Calculated results with some random noise added

| Crystal | Space group | Case | Method | Remark | Result |
|---|---|---|---|---|---|
| hafnium zirconate | Pc | complex of a substitutional Sr impurity at the Hf site and a substitutional La impurity at the Hf site (SrHf–LaHf), an ordered alloy | approximate HSE06 hybrid DFT | - | E_bind (neutral defects, positive = bound) 0.62 eV |
| monoclinic gallium sesquioxide | - | complex of a substitutional Zr impurity at the Ga site and a substitutional Sn impurity at the Ga site (ZrGa–SnGa) | approximate HSE06 hybrid DFT | - | E_bind (Fermi level at the host's own trapped hole's level, positive = bound) -0.6 eV |
| wurtzite gallium mononitride | - | complex of the F interstitial and a substitutional F impurity at the N site (Fᵢ–F_N) | approximate HSE06 hybrid DFT | F_i can rearrange into a lower defect | E_bind (neutral defects, positive = bound) 4.24 eV |
| 4H-SiC | P63mc | Mg on Si's site next to interstitial C | approximate HSE06 hybrid DFT | Mg_Si–C_i(+2) can rearrange into a lower defect; Mg_Si–C_i can rearrange into a lower defect | E_bind (Mg_Si[0] + Cᵢ[+2] ⇌ (Mg_Si-Cᵢ)[+2], positive = bound) 2.82 eV |
| α-quartz SiO2 | P3221 | Al on Si's site next to interstitial F | approximate HSE06 hybrid DFT | Al_Si–F_i(0) can rearrange into a lower defect; Al_Si–F_i can rearrange into a lower defect; F_i can rearrange into a lower defect | E_bind (Al_Si[0] + Fᵢ[0] ⇌ (Al_Si-Fᵢ)[0], positive = bound) 1.89 eV |
| rhombohedral perovskite lanthanum aluminium oxide | - | complex of a substitutional Sr impurity at the La site and a substitutional Si impurity at the Al site (SrLa–SiAl) | approximate HSE06 hybrid DFT | - | E_bind (neutral defects, positive = bound) 5.22 eV |
| diamond-cubic germanium | - | complex of the F interstitial and N at a substitutional site (Fᵢ–N_Ge) | approximate HSE06 hybrid DFT | - | E_bind (N_Ge[+1] + Fᵢ[-1] ⇌ (N_Ge-Fᵢ)[0], positive = bound) 1.05 eV |
| HfO2 | Pca21 | C on O's site next to Ta on Hf's site | approximate HSE06 hybrid DFT | - | E_bind (neutral defects, positive = bound) 2.52 eV |
| wurtzite aluminium nitride | P6₃mc | complex of a substitutional Si impurity at the Al site and a substitutional Sc impurity at the Al site (SiAl–ScAl) | approximate HSE06 hybrid DFT | - | E_bind (Sc_Al[0] + Si_Al[+1] ⇌ (Sc_Al-Si_Al)[+1], positive = bound) 0.46 eV |
| θ-aluminum(III) oxide | C2/m | complex of a vacant Al site and a substitutional N impurity at the O site (VAl–NO) | approximate HSE06 hybrid DFT | N_O–v_Al(+4) may not be converged; N_O–v_Al can rearrange into a lower defect; v_Al(+2) can rearrange into a lower defect; the host may rearrange around v_Al(+2) | E_bind (Fermi energy at the valence band edge, positive = bound) 6.53 eV |
| zincblende SiGe | - | complex of the O interstitial and the H interstitial (Oᵢ–Hᵢ), an ordered alloy | approximate HSE06 hybrid DFT | - | E_bind (Hᵢ[+1] + Oᵢ[0] ⇌ (Hᵢ-Oᵢ)[+1], positive = bound) 0.68 eV |
| ZB gallium monoarsenide | - | complex of a vacant As site and Ga on the As site (VAs–GaAs) | approximate HSE06 hybrid DFT | Ga_As–v_As(-3) can rearrange into a lower defect; Ga_As–v_As can rearrange into a lower defect; v_As can rearrange into a lower defect | E_bind (Ga_As[-2] + Va_As[-1] ⇌ (Ga_As-Va_As)[-3], positive = bound) 0.09 eV |